Calculated results with some random noise added

According to approximate HSE06, the 1NN complex of the Sr-on-Hf substitution with a single O vacancy in HfO2 (Pca21) has a binding energy for E_F pinned at mid-gap of 1.9 eV.